Calculated results with some random noise added

α-quartz SiO2, As at a site normally held by Si as a nearest neighbour of a single As atom replacing Si / approximate HSE06 (remark: the host may rearrange around As_Si–As_Si(0)) / +2/0 thermodynamic level below the CBM: 5.12 eV
monoclinic ZrO2 [P21/c], one C atom in place of a host O atom with a single Mg atom replacing Zr as its nearest neighbour / approximate HSE06 (remark: the host may rearrange around C_O–Mg_Zr(+6); C_O–Mg_Zr(+6) may not be converged) / depth of the +6/+4 level below the CBM: 4.62 eV
polar orthorhombic HfO2, O vacancy beside substitutional N on the O sublattice / approximate HSE06 (remark: the host may rearrange around N_O–v_O(+7); N_O–v_O(+7) may not be converged; N_O–v_O(+6) may not be converged; a level of N_O–v_O may be missing) / transition level below conduction band (+7/+6): 5.65 eV
A-type La2O3, Ge_La-O_i complex / approximate HSE06 (remark: the host may rearrange around Ge_La–O_i(-3); some electrons of Ge_La–O_i(-5) may be the host's own; the host may rearrange around Ge_La–O_i(-5)) / -3/-5 thermodynamic level below the CBM: 0.69 eV
diamond-cubic Ge [Fd-3m], vacancy of Ge next to interstitial Li / approximate HSE06 (remark: the atom fills the vacancy) / E_C − ε(-1/-2): 0.03 eV
rhombohedral LaAlO3, Ca on La's site next to a vacancy of O / approximate HSE06 / charge transition level (+2/+1) below the conduction band minimum: 5.23 eV
diamond cubic Si [Fd-3m], 1NN complex of the As_Si substitutional defect with the Si_i defect / approximate HSE06 / transition level below conduction band (+3/+1): 0.96 eV
hexagonal GeO2, N_O-Si_Ge complex / approximate HSE06 / charge transition level (0/-1) below the conduction band minimum: 1.96 eV
β-Si3N4 [P63/m], first-neighbour pair formed by one Si atom in place of a host N atom and Hf at a site normally held by Si / approximate HSE06 / distance of the -1/-2 level below the conduction band: 1.24 eV
wurtzite AlN [P63mc], vacancy on the N site beside an Al vacancy / approximate HSE06 / charge transition level (0/-1) below the conduction band minimum: 2.98 eV
rock-salt MgO, V_Mg-V_Mg complex / approximate HSE06 (remark: the host may rearrange around v_Mg–v_Mg(+1); a lower state of v_Mg–v_Mg(+1) may be missing; v_Mg–v_Mg(0) can rearrange into a lower defect; the host may rearrange around v_Mg–v_Mg(0)) / CBM-referenced depth of ε(+1/0): 6.31 eV
diamond, Be on C's site / approximate HSE06 / CBM-referenced depth of ε(-1/-2): 3.18 eV